| crystal | space group | functional | imaginary dielectric function ε2 (interband only) at 2 eV |
|---|---|---|---|
| LaPtSb | P-6m2, no. 187 | ML-r2SCAN | 14.0 |